Estimates, from a fitted model

# ML-estimated energy gap [eV]; ML-estimated thermal conductivity [W/(cm K)]; ML-estimated shear modulus [GPa]; ML-estimated bulk modulus [GPa]; ML-estimated low-frequency dielectric constant
CMg2N2: 4.1, 0.09, 33.0, 80, 8.1
Cs2Na4O3 [C2/m]: 2.9, 0.015, 15.1, 33.9, 11.7
Tm3InS6: 2.3, 0.018, 30.4, 76, 14.6
MgCa2MoO6: 2.7, 0.033, 77, 140, 19.7
rhombohedral Eu2AsBr [R-3m]: 1.3, 0.018, 21.6, 33.5, 12.2
Pb3S4: 1.2, 0.0076, 15.3, 29.0, 46.9
hexagonal CsCdAs [P63/mmc]: 0.55, 0.016, 16.2, 25.1, 14.0
Be3Al2Si6Te18: 1.5, 0.014, 14.6, 27.9, 10.7
AgCeSnS4: 1.7, 0.008, 23.3, 54, 16.7
Ba2Ti0.94MnMo0.06O6: 2.2, 0.025, 79, 127, 39.7
Li2SiSe3: 3.2, 0.023, 13.4, 33.3, 7.5
Hg2W0.7Se0.3O4: 2.6, 0.009, 20.5, 68, 17.4
orthorhombic Pb0.98Ba0.02F2 [P212121]: 5.4, 0.009, 17.9, 51, 37.6
K0.8Cs0.2Cl: 8.1, 0.024, 8.8, 17.6, 5.0
Dy2Ba0.7Cd0.3S4: 2.5, 0.011, 32.2, 66, 15.8
Cs3AsP3S9: 2.5, 0.0074, 6.7, 11.7, 7.9
InO2: 3.1, 0.13, 65, 187, 11.8
Ba0.99Sr0.01O2: 3.9, 0.019, 36.6, 79, 14.2
Ca2MgCd2Ge2P6: 1.5, 0.020, 33.7, 61, 16.0
Gd1.98Tb0.02MnNiO6: 1.7, 0.029, 77, 176, 18.2
Cs4CuSb2F12 [C2/m]: 2.5, 0.0070, 10.1, 20.6, 7.5
InSb2O4Cl: 2.8, 0.018, 30.2, 56, 19.0
Cs3Ta0.54Nb8.46Te4O32: 3.4, 0.013, 39.2, 72, 48.9
trigonal Hf0.95Co0.05Se2 [P-3m1]: 1.2, 0.047, 23.6, 36.9, 29.9